1. largely disordered PtTl on amorphous ZrO2 with 7 O/nm² between them: ML-r²SCAN (remark: a learned potential made the glass; this method failed a lab check) effective work function 5.55 eV
2. Pd(111) on ScN(001) (rock salt structure): ML-r2SCAN+rVV10 with HSE06 band edges n-type SBH 0.20 eV